These calculated values have been blurred a little, so none is exact

wurtzite AlN (P63mc), B on Al's site next to Li on Al's site by approximate HSE06 => pairing energy (> 0 is attractive) for B_Al× + Li_Al× ⇌ (B_Al-Li_Al)× 0.78 eV
zinc-blende gallium monophosphide (F-43m), Te substituting for P paired with Te substituting for P by approximate HSE06 => pairing energy (> 0 is attractive) for Te_P• + Te_P• ⇌ (Te_P-Te_P)•• -0.45 eV
sapphire (aluminum(III) oxide), N substituting for O paired with N substituting for O by approximate HSE06 => pairing energy (> 0 is attractive) for N_O′ + N_O′ ⇌ (N_O-N_O)′′ -0.17 eV
hexagonal tungsten(IV) sulfide (WS₂) (P6₃/mmc), As hopping between interstitial positions, bulk 2H, q = +1, unpaired electrons: 2 by approximate HSE06 (remark: r2SCAN's barrier changed by -0.22 eV from the smaller supercell to the larger, so it may not be converged in the cell's size) => migration barrier in the (0 0 1) plane 0.02 eV
monoclinic ordered Hf₀.₅Zr₀.₅O₂ (Pc), Sc substituting for Hf paired with Y substituting for Hf, ordered alloy structure by approximate HSE06 (remark: the host may rearrange around Sc_Hf–Y_Hf(+1); the host may rearrange around Sc_Hf(+1)) => pairing energy (> 0 is attractive) for Sc_Hf• + Y_Hf× ⇌ (Sc_Hf-Y_Hf)• 0.32 eV
diamond-cubic germanium, substitutional As impurity paired with an interstitial O atom by approximate HSE06 => pairing energy (> 0 is attractive) for Fermi energy at mid-gap 0.14 eV
zinc-blende gallium monoarsenide (F-43m), Se substituting for As paired with Sn substituting for Ga by approximate HSE06 => pairing energy (> 0 is attractive) for neutral defects 0.66 eV
wurtzite gallium mononitride, C substituting for Ga paired with Li substituting for Ga by approximate HSE06 => pairing energy (> 0 is attractive) for neutral defects 4.87 eV
hexagonal titanium (Ti) (P6₃/mmc), Ti-vacancy-assisted migration of Ti-site Pd, hcp by approximate r2SCAN => migration barrier in the (0 0 1) plane 0.72 eV
α-quartz silicon(IV) oxide (P3₂21), Sn substituting for Si paired with an interstitial Cu atom by approximate HSE06 => pairing energy (> 0 is attractive) for Sn_Si× + Cuᵢ•• ⇌ (Sn_Si-Cuᵢ)•• 0.43 eV
4H-carborundum (P6₃mc), Ga substituting for Si paired with P substituting for C by approximate HSE06 => pairing energy (> 0 is attractive) for Ga_Si′ + P_C• ⇌ (Ga_Si-P_C)× 0.7 eV
monoclinic hafnium(IV) oxide (P2₁/c), Ba substituting for Hf paired with Y substituting for Hf by approximate HSE06 (remark: Ba_Hf–Y_Hf(-1) has rearranged away from the named sites; the host may rearrange around Ba_Hf–Y_Hf(-1); the host may rearrange around Ba_Hf(0)) => pairing energy (> 0 is attractive) for Ba_Hf× + Y_Hf′ ⇌ (Ba_Hf-Y_Hf)′ 0.87 eV